compound	symmetry	theory	Abbe number
MgTlIO6	P312	ML-r²SCAN shifted to the HSE06 gap	14.5
N18H14ClF3O2	P-1	ML-r²SCAN+rVV10 shifted to the HSE06 gap	43.3
Tl15H11IO4	P-1	ML-r²SCAN+rVV10 shifted to the HSE06 gap	6.7
ScAmO3	Pnma	ML-r²SCAN shifted to the HSE06 gap	16.0
AlCa2O3F	P4/nmm	ML-r²SCAN shifted to the HSE06 gap	59.2
NbK2I2Br4	C2/m	ML-r²SCAN+rVV10 shifted to the HSE06 gap	8.4
ZnNa2KF5	Immm	ML-r²SCAN shifted to the HSE06 gap	96
SnAl4CaSi4O16	P-3	ML-r²SCAN+rVV10 shifted to the HSE06 gap	39.1
BaNd2O4	Imma	ML-r²SCAN shifted to the HSE06 gap	34.8
AmBiRa2O6	Cm	ML-r²SCAN shifted to the HSE06 gap	7.2
RaHfN2	Pna21	ML-r²SCAN shifted to the HSE06 gap	14.4
CaCd4F10	Pbcn	ML-r²SCAN shifted to the HSE06 gap	71
Ti2SrO5	C2	ML-r²SCAN shifted to the HSE06 gap	24.8
C24H36Cl2O4S2	P-1	ML-r²SCAN+rVV10 shifted to the HSE06 gap	32.6
alpha-potassium carbonate	-	ML-r²SCAN shifted to the HSE06 gap	66
La3PtGa5O14	P321	ML-r²SCAN shifted to the HSE06 gap	36.0
Rb2Si3H6PbO12	Fmm2	ML-r²SCAN shifted to the HSE06 gap	42.0
Ba5Ge2O9	P321	ML-r²SCAN shifted to the HSE06 gap	42.2
V2LaGdO8	I-4m2	ML-r²SCAN shifted to the HSE06 gap	28.3
Pb2TeF2	I4/mmm	ML-r²SCAN+rVV10 shifted to the HSE06 gap	6.5
HoAcBr2O2	R-3m	ML-r²SCAN+rVV10 shifted to the HSE06 gap	37.8
NaSn2PdF8	P-1	ML-r²SCAN+U shifted to the HSE06 gap	13.6
Ta2Bi2PbS9	Cmcm	ML-r²SCAN shifted to the HSE06 gap	6.9
Fr2Sb2P3N	C2/c	ML-r²SCAN shifted to the HSE06 gap	6.12
Na2RbB6O10Cl	P-1	ML-r²SCAN shifted to the HSE06 gap	73
CaBrClO6	P-1	ML-r²SCAN shifted to the HSE06 gap	45.5
C6H14Cl4N4	Pnnm	ML-r²SCAN+rVV10 shifted to the HSE06 gap	34.4
TlNa2Cs15I18	P63mc	ML-r²SCAN+rVV10 shifted to the HSE06 gap	23.3
Si3H10NO3P	P21	ML-r²SCAN+rVV10 shifted to the HSE06 gap	49.3
Ga2SiGeO7	P-6m2	ML-r²SCAN shifted to the HSE06 gap + spin-orbit coupling	55.0
Mn3F8	Cc	ML-r²SCAN+U shifted to the HSE06 gap	9.5
Ac3CeRb4S8	R-3m	ML-r²SCAN+rVV10 shifted to the HSE06 gap	32.7